Task: estimate the ML-r2SCAN+rVV10 result for Ca2HgI6 (C2/m).
Answer: effective mass of holes 1.2 m0

Task: estimate the ML-DFT-r2SCAN result for rhombohedral beryllium titanate(10$\bar{1}$4) surface (R$\bar{3}$) (from the bulk band edges).
Answer: ionisation energy 7.8 eV

Task: estimate the ML-DFT-r2SCAN result for monoclinic CsGe(100) surface (C2/c) (from the bulk band edges).
Answer: ionisation energy 2.1 eV

Task: estimate the ML-r2SCAN+rVV10 result for 1L WSSe (S side down) in contact with Sb(0001).
Answer: unrelaxed W$_{sep}$ 0.2 J m⁻²

Task: estimate the ML-r2SCAN+rVV10 result for the AgMg(110)/ZrSi(210) interface (remark: this method failed a lab check).
Answer: ideal work of separation 2.0 J m⁻²

Task: estimate the ML-r2SCAN+rVV10 with HSE06 band edges result for trigonal Tm$_{2}$O$_{2}$S(0001) covered by orthorhombic antiperovskite Ba$_{3}$GeO(010) (remark: 4f levels left out).
Answer: VBM of Ba$_{3}$GeO relative to Tm$_{2}$O$_{2}$S 3.3 eV

Task: estimate the ML model of a dielectric-dependent hybrid with spin–orbit coupling result for the BaTiO$_{3}$/PbTiO$_{3}$ interface, strained to CaZrO$_{3}$ (001) (remark: this method failed a lab check).
Answer: VBM of BaTiO$_{3}$ relative to PbTiO$_{3}$ -0.9 eV

Task: estimate the ML-DFT-HSE06 result for the point defect $\mathrm{P_{Si}}$ in monoclinic ordered SiSe$_{0.5}$Te$_{1.5}$ (Cm) (remark: further charges may be stable).
Answer: (0/+1) donor level above the valence band 0.8 eV

Task: estimate the ML-r2SCAN+rVV10 result for non-crystalline (ZnO)$_{0.57}$(MgO)$_{0.4}$(SnO$_{2}$)$_{0.03}$ (remark: a learned potential made the glass).
Answer: density ρ 4.6 g/cm³

Q: What does ML-HSE06 with spin–orbit coupling give for the InAlSb (In content 50%)/In$_{0.25}$Al$_{0.75}$As$_{0.1875}$Sb$_{0.8125}$ interface, strained to In$_{0.5}$Al$_{0.5}$As$_{0.25}$Sb$_{0.75}$ (001) (remark: this method failed a lab check)?
A: The CBM of In$_{0.25}$Al$_{0.75}$As$_{0.1875}$Sb$_{0.8125}$ relative to In$_{0.5}$Al$_{0.5}$Sb is 0.0 eV.

Task: estimate the ML-DFT-r2SCAN result for Li3InTe4 (P4/nmm).
Answer: bulk modulus B 25 GPa

Q: What does ML-HSEsol give for Li7AsN4 (P42/nmc)?
A: The static k value is 11.